Approximate values from a learned model for materials that may not exist (not simulated directly):

* Al2 Ge2 La4 Sr2 Tl1 [R-3, #148]: ML-r2SCAN Drude plasma frequency 1.40 eV
* Mo7 Ni1 [C2/m, #12], (100) surface plane: ML-r2SCAN workfunction 4.38 eV
* Co3 Pt4 [R3, #146]: ML-r2SCAN bulk modulus B<sub>0</sub> 230 GPa
* In0.5Al0.5As/In0.3125Al0.6875As0.875Sb0.125 on In0.75Al0.25As(001): ML-HSE06 with spin–orbit coupling (remark: this method failed a lab check) valence band step from the second layer to the first layer -0.12 eV